Estimated by a model fitted to DFT

rhombohedral barium hexafluorosilicate (10$\bar{1}$0) with a hexagonal beryllium (10$\bar{1}$0) overlayer | ML-predicted r2SCAN+rVV10 (remark: this method failed a lab check: work of separation) | work of separation: 0.37 J/m²
hexagonal indium nitride (0001)A with a t-HfO$_{2}$ (101) overlayer | ML-predicted r2SCAN+rVV10 | work of separation: 1.88 J/m²
I4/mcm Zr2Ni(110) on R3m InSe(0001) | ML-predicted r2SCAN+rVV10 (remark: this method failed a lab check: work of separation) | work of separation: 2.19 J/m²
orthorhombic indium monosulfide (010) with a hexagonal niobium nitride (10$\bar{1}$0) overlayer | ML-predicted r2SCAN+rVV10 (remark: this method failed a lab check: work of separation) | work of separation: 0.71 J/m²
cubic SiGe (110) with an orthorhombic scandium(III) selenide (001) overlayer | ML-predicted r2SCAN+rVV10 | work of separation: 1.34 J/m²
hexagonal Al$_{5}$C$_{3}$N (0001) with a cubic lithium selenide (111) overlayer | ML-predicted r2SCAN+rVV10 | work of separation: 0.42 J/m²
cubic rubidium selenide (110) with a hexagonal Hf$_{5}$Ge$_{3}$ (10$\bar{1}$0) overlayer | ML-predicted r2SCAN+rVV10 (remark: this method failed a lab check: work of separation) | work of separation: 1.03 J/m²
I4/mmm In(001) on F-43m AlSb(110) | ML-predicted r2SCAN+rVV10 (remark: this method failed a lab check: work of separation) | work of separation: 0.83 J/m²
cubic cadmium telluride (111)A with a C11b TaNi$_{2}$ (001) overlayer | ML-predicted r2SCAN+rVV10 (remark: this method failed a lab check: work of separation) | work of separation: 1.81 J/m²
sodium (110)/rutile-type ruthenium dioxide (101) interface | ML-predicted r2SCAN+rVV10 (remark: this method has passed no lab check, and failed one on pairs that react) | work of separation: 1.94 J/m²
cubic scandium dodecaboride (110) with a body-centered cubic lithium (110) overlayer | ML-predicted r2SCAN+rVV10 | work of separation: 2.96 J/m²
rhombohedral zinc metastannate (11$\bar{2}$0) with a face-centered cubic platinum (100) overlayer | ML-predicted r2SCAN+rVV10 (remark: this method failed a lab check: work of separation) | work of separation: 1.86 J/m²
silica (101) (P4$_{1}$2$_{1}$2) with a β-TeO$_{3}$ (0001) overlayer | ML-predicted r2SCAN+rVV10 | work of separation: 2.51 J/m²
vanadium (110)/Sn-terminated 211 MAX-type zirconium tin carbide (0001) interface | ML-predicted r2SCAN+rVV10 (remark: this method has passed no lab check, and failed one on pairs that react) | work of separation: 3.69 J/m²
Zn(0001) on Al-ended Nb2AlC(0001) (211 MAX structure) | ML-predicted r2SCAN+rVV10 (remark: this method has passed no lab check, and failed one on pairs that react) | work of separation: 1.81 J/m²
tungsten (110)/scheelite-type calcium tungstate (112) interface | ML-predicted r2SCAN+rVV10 (remark: this method failed a lab check: a work of adhesion's change between two substrates) | work of separation: 1.21 J/m²
rhombohedral nickel(II) sulfide (02$\bar{2}$1) with a hexagonal Pt$_{2}$Si$_{3}$ (0001) overlayer | ML-predicted r2SCAN+rVV10 | work of separation: 1.73 J/m²
tetragonal CuBSe$_{2}$ (110) with a hexagonal Ti$_{2}$AlC (0001) overlayer | ML-predicted r2SCAN+rVV10 (remark: this method failed a lab check: work of separation) | work of separation: 2.94 J/m²
orthorhombic gadolinium scandate (100) with a tetragonal NbPd$_{3}$ (001) overlayer | ML-predicted r2SCAN+rVV10 (remark: this method failed a lab check: work of separation) | work of separation: 2.43 J/m²
stannite-type Cu$_{2}$CdSnTe$_{4}$ (101) with a cubic antiperovskite Na$_{3}$OCl (110) overlayer | ML-predicted r2SCAN+rVV10 | work of separation: 0.79 J/m²
face-centered cubic silver (111) with a hexagonal niobium disilicide (0001) overlayer | ML-predicted r2SCAN+rVV10 | work of separation: 2.41 J/m²
t-HfO$_{2}$ (001) with a pyrochlore bismuth iridate (100) overlayer | ML-predicted r2SCAN+rVV10 (remark: this method failed a lab check: work of separation) | work of separation: 1.24 J/m²
rhombohedral calcium cyanamide (01$\bar{1}$2) with a cubic perovskite strontium manganite (110) overlayer | ML-predicted r2SCAN+rVV10 | work of separation: 1.02 J/m²
trigonal actinium oxide (01$\bar{1}$1) with a cubic AuZn (100) overlayer | ML-predicted r2SCAN+rVV10 (remark: this method failed a lab check: work of separation) | work of separation: 1.21 J/m²
rhombohedral SrSn$_{2}$As$_{2}$ (0001) with a B2 NdCd (110) overlayer | ML-predicted r2SCAN+rVV10 | work of separation: 1.13 J/m²
Pm-3n V3Sn(100) on R-3c GaF3(10-14) | ML-predicted r2SCAN+rVV10 (remark: this method failed a lab check: work of separation) | work of separation: 1.83 J/m²
P42/mnm CoGa3(001) on I4/mmm Sr2TiO4(001) | ML-predicted r2SCAN+rVV10 (remark: this method failed a lab check: work of separation) | work of separation: 0.97 J/m²
Fm-3m Ir2P(100) on Fd-3m Si(111) | ML-predicted r2SCAN+rVV10 (remark: this method failed a lab check: work of separation) | work of separation: 4.63 J/m²
tetragonal copper gallium diselenide (101) with a CrSi2-type niobium digermanide (10$\bar{1}$0) overlayer | ML-predicted r2SCAN+rVV10 (remark: this method failed a lab check: work of separation) | work of separation: 1.31 J/m²
calcium (111)/TaN-terminated ε-Fe2N-type ditantalum nitride (10$\bar{1}$1) interface | ML-predicted r2SCAN+rVV10 (remark: this method has passed no lab check, and failed one on pairs that react) | work of separation: 2.08 J/m²
silica (100) (P4$_{1}$2$_{1}$2) with a body-centered cubic vanadium (100) overlayer | ML-predicted r2SCAN+rVV10 (remark: this method failed a lab check: work of separation) | work of separation: 2.74 J/m²
Ir(001) on Si3N4(0001) (β-silicon nitride structure) | ML-predicted r2SCAN+rVV10 (remark: this method failed its lab check) | work of separation: 2.8 J/m²